Q: What does ML-r²SCAN+rVV10 give for La6AsTe3S2 (C2/m)?
A: The reflection dip wavelength λ_dip is 609 nm.

Q: What does ML-r²SCAN+rVV10 give for RbPdPuS3 (I-4)?
A: The reflection dip wavelength λ_dip is 538 nm.